Surrogate-model predictions

Crystal & Method & Remark & Work of separation [J/m²] \\
\hline
cubic LiZn(111) on top of orthorhombic PdGe(011) & ML-estimated r2SCAN+rVV10 & - & 1.89 \\
orthorhombic Sr₂Ta₂O₇(010) on top of rhombohedral BaTiO₃(11-20) & ML-estimated r2SCAN+rVV10 & - & 1.06 \\
orthorhombic V₆Si₅(010) on top of vacancy-ordered double perovskite Cs₂ZrCl₆(100) & ML-estimated r2SCAN+rVV10 & this method failed a lab check: work of separation & 0.29 \\
tetragonal Ni₂B(101) on top of orthorhombic YGe(001) & ML-estimated r2SCAN+rVV10 & - & 3.02 \\
P42/mnm MoO2(001) on Pm-3m Ni3Si(100) & ML-estimated r2SCAN+rVV10 & - & 2.79 \\
tetragonal FePt(001) on top of cubic SrHg(100) & ML-estimated r2SCAN+rVV10 & - & 2.88 \\
tetragonal RbAlF₄(001) on top of tetragonal K₂PtCl₄(001) & ML-estimated r2SCAN+rVV10 & - & 0.6 \\
WC-type MoP(10-11) on top of cubic BaSe(100) & ML-estimated r2SCAN+rVV10 & this method failed a lab check: work of separation & 0.99 \\
P4/mmm TiAl(110) on Cmcm YGe(001) & ML-estimated r2SCAN+rVV10 & - & 2.06 \\
fcc Cu(100) on top of cubic Rb₂O(110) & ML-estimated r2SCAN+rVV10 & this method failed a lab check: work of separation & 0.93 \\
tetragonal Ni₃P(101) on top of hexagonal C(0001) & ML-estimated r2SCAN+rVV10 & - & 0.64 \\
monoclinic HgCdO₂(100) on top of orthorhombic InOF(011) & ML-estimated r2SCAN+rVV10 & - & 1.18 \\
Ru(0001) on top of Al₂SiO₅(101) (andalusite structure) & ML-estimated r2SCAN+rVV10 & this method failed a lab check: a work of adhesion's change between two substrates & 1.08 \\
tetragonal Fe₂B(101) on top of tetragonal Mo₂B(211) & ML-estimated r2SCAN+rVV10 & - & 4.64 \\
hexagonal Ru(10-11) on top of tetragonal Mo₅Ge₃(110) & ML-estimated r2SCAN+rVV10 & - & 5.22 \\
cubic LaAlO₃(110) on top of trigonal La₂O₃(0001) & ML-estimated r2SCAN+rVV10 & - & 1.59 \\
hexagonal LaCu₂(0001) on top of cubic ZnS(110) & ML-estimated r2SCAN+rVV10 & this method failed a lab check: work of separation & 1.25 \\
Al3Sc(111) on ZrSi2(001) (C49 structure) & ML-estimated r2SCAN+rVV10 & this method has passed no lab check, and failed one on pairs that react & 2.32 \\
La(001) on top of NiSi₂(111) (fluorite structure) & ML-estimated r2SCAN+rVV10 & this method has passed no lab check, and failed one on pairs that react & 2.95 \\
Cmcm BaPd(111) on Cmce FeSi2(010) & ML-estimated r2SCAN+rVV10 & this method failed a lab check: work of separation & 2.08 \\
cubic YMg(111) on top of hexagonal Hf₂S(0001) & ML-estimated r2SCAN+rVV10 & - & 2.68 \\
fcc Pb(100) on top of tetragonal Cr₅B₃(001) & ML-estimated r2SCAN+rVV10 & - & 2.61 \\
cubic FeCo(110) on top of orthorhombic ScSi(010) & ML-estimated r2SCAN+rVV10 & - & 2.8 \\
Ir(001) on top of NbC(001) (rock salt structure) & ML-estimated r2SCAN+rVV10 & this method has passed no lab check, and failed one on pairs that react & 3.89 \\